Machine-learning estimates, not calculations

Hf5Si3(0001)/ZrGe(001) / estimated r2SCAN+rVV10 / work of separation per unit area: 3.3 J m-2
V2C(110)/Ba2ZnBi2(010) / estimated r2SCAN+rVV10 (remark: this method failed a lab check: work of separation) / work of separation per unit area: 1.4 J m-2
PtIn2(111)/Mo(110) / estimated r2SCAN+rVV10 / work of separation per unit area: 2.7 J m-2
TiAl3(001)/TaP(001) / estimated r2SCAN+rVV10 / work of separation per unit area: 4.5 J m-2